formula, symmetry, system, method, remark, result
amorphous SbTe (atomic ratio Sb:Te = 26:74), -, -, ML-r2SCAN+D3, a learned potential made the glass, predicted bandgap without tail states 0.85 eV
"amorphous Hf–Y–O–N (28.2 at.% Hf, 8.9 at.% Y, 49 at.% O and 13.8 at.% N)", -, -, ML-r²SCAN, a learned potential made the glass, static dielectric constant 21.4
Br3RhSe6, R-3c, -, ML-r2SCAN+rVV10, -, r2SCAN-BTE orientationally averaged lattice thermal conductivity at room temperature in the isotopically pure limit 1.10 W/mK
"TaN(100) (Fm-3m) with a NbC(100) (Fm-3m) overlayer, fit 2", -, -, ML-r2SCAN+rVV10, this method failed a lab check, work of separation (WoS) 2.97 J/m2
GeS, Pnma, "pair of Ge_S and S_Ge antisite defects, charge: 0", ML-r2SCAN+rVV10, -, swap energy ΔE_swap for two nearby atoms 2.82 eV
Sc3CoC4 deposited on 3C-SiC(001), -, -, ML-r²SCAN, -, energy per unit interface area 1.66 J/m2
Co6RuZn, I4_1/amd, -, ML-r²SCAN, -, predicted Eg 0.00 eV
amorphous Hf0.9Sr0.1O1.16N0.5 on SiGe3, -, -, ML-r2SCAN with hybrid band edges, a learned potential made the glass; this method failed a lab check, conduction band offset (Hf0.9Sr0.1O1.16N0.5 minus SiGe3) 1.80 eV
As2Cu2O8Sr, Pnma, -, ML-r2SCAN+U, -, predicted Eg 2.35 eV
KMg(CO3)F, P-1, at 300 K, ML-r²SCAN, -, lattice thermal conductivity without isotope scattering 1.71 W/mK
(0001)-oriented Ba2Ga2Mg3Na4O10 surface, R3m, -, ML-r2SCAN+rVV10, -, surface energy per unit area 1.02 J/m2
BaxSr1−xTiO3 (x = 0.5)/KTaO3 interface grown on SrTiO3(001), -, -, an ML model of a dielectric-dependent hybrid + spin-orbit coupling, this method failed a lab check, valence band step from KTaO3 to Ba0.5Sr0.5TiO3 0.54 eV
Rb2UB2O7, C2/c, "(010) surface, from the bulk band edges", ML-HSE06, -, ionisation energy 6.21 eV
AgHgCdInTe4, Pc, -, ML-r2SCAN+rVV10, -, bulk elastic modulus 42.8 GPa
CuO3V, R-3, "nitrogen-for-oxygen substitution (N_O), at the chemical potential limit most favorable to the defect", ML-r2SCAN with HSE06 band edges, further charges may be stable, formation energy (EF = Eg/2) 2.58 eV
(11-20)-oriented Ac2AlLuO6 surface, R-3, from the bulk band edges, ML-r²SCAN, -, ionisation energy 6.09 eV
In(101)/thortveitite-structured Sc2Si2O7(111), -, -, ML-r2SCAN+rVV10 with HSE06 band edges, -, electron injection barrier 1.91 eV
β-(AlxGa1−x)2O3 (x = 0.75)/β-Ga2O3 interface grown on β-In0.25Ga1.75O3(001), -, -, an ML model of a dielectric-dependent hybrid + spin-orbit coupling, this method failed a lab check, valence band step from β-Ga2O3 to β-Al1.5Ga0.5O3 -0.26 eV
amorphous SiO2/HfO2 stack with an oxide layer whose cations are 50% strontium and 50% tungsten, -, -, ML-r²SCAN, a learned potential made the glass; this method failed a lab check; the HfO2 is largely crystalline, threshold-voltage change (ΔVTH) -0.662 V
"TiAl(101) (P4/mmm) with a Ni3Sn4(001) (C2/m) overlayer, fit 2", -, -, ML-r2SCAN+rVV10, this method failed a lab check, work of separation (WoS) 2.68 J/m2
LuP2Pd4, I-43m, -, ML-r²SCAN, -, shear elastic modulus 40.7 GPa
Fm-3m Li2S(110) on Fm-3m MgO(100), -, -, ML-r2SCAN+rVV10, this method failed a lab check, work of separation (WoS) 0.45 J/m2
NaScO2(0001) (R-3m)/ZrS3(001) (P2_1/m), -, -, ML-r2SCAN+rVV10 with HSE06 band edges, -, valence band step from ZrS3 to NaScO2 1.00 eV
(1 0 1)-oriented AgAlCa2Te4 surface, I-42m, -, an ML model of the study of adsorption in HSE06 (starting from r2SCAN+rVV10's structures), -, O adsorption energy (HSE06) 0.55 eV